Estimated by a model fitted to DFT

formula, symmetry, case, functional, result
ZnO, -, complex of a H interstitial and a Zn interstitial, estimated HSE, complex binding energy (isolated defects minus complex) for Fermi energy at the conduction band edge -0.23 eV
beta-Ga2O3, "C2/m, no. 12", complex of Mo substituting for Ga and S substituting for O, surrogate HSE, complex binding energy (isolated defects minus complex) for (Mo_Ga-S_O) (q = +1) from Mo_Ga (q = +1) + S_O (q = 0) -0.03 eV
diamond (C), -, complex of a substitutional Sr impurity and a N interstitial, ML-predicted HSE, complex binding energy (isolated defects minus complex) for Fermi energy at the conduction band edge -0.3 eV
wurtzite AlN, P63mc, interstitial Fe next to interstitial Li, ML-predicted HSE, complex binding energy (isolated defects minus complex) for (Fe_i-Li_i) (q = +3) from Fe_i (q = +2) + Li_i (q = +1) -0.86 eV
tetragonal HfSiO4, "I4_1/amd, no. 141", complex of Br substituting for O and N substituting for O, ML-predicted HSE, complex binding energy (isolated defects minus complex) for (Br_O-N_O) (q = -2) from Br_O (q = -1) + N_O (q = -1) -0.15 eV
MgO, -, complex of C substituting for O and Sc substituting for Mg, estimated HSE, complex binding energy (isolated defects minus complex) for neutral pair from neutral constituents 3.79 eV
alpha-Al2O3, -, complex of Cu substituting for Al and a Be interstitial, surrogate HSE, complex binding energy (isolated defects minus complex) for (Cu_Al-Be_i) (q = 0) from Cu_Al (q = -2) + Be_i (q = +2) 2.95 eV
HfZrO4, Pc, "Si on Hf's site next to interstitial Li, an ordered alloy", ML-HSE, complex binding energy (isolated defects minus complex) for Fermi energy at mid-gap 0.85 eV